Surrogate-model predictions

| formula | functional | remark | work of separation W_sep [J m-2] |
|---|---|---|---|
| antiperovskite Ti₃InN(100) on a cubic CdS(100) substrate | ML-predicted r2SCAN+rVV10 | this method failed a lab check: work of separation | 2.6 |
| Pm-3m LaSn3(110) on R-3m CaCN2(11-20) | ML-predicted r2SCAN+rVV10 | this method failed a lab check: work of separation | 1.05 |